# Surrogate-model predictions for known or invented materials

tetragonal Al2Pd6Ni in P42/mnm / ML-r2SCAN / predicted band gap 0.00 eV